Surrogate-model predictions (not simulated directly)

With ML-r²SCAN, we obtain for zircon ErO4V (temperature: 300) a direction-averaged phonon thermal conductivity of the isotopically pure crystal at 300 K from the Boltzmann transport equation with r2SCAN of 8.0 W/(m K).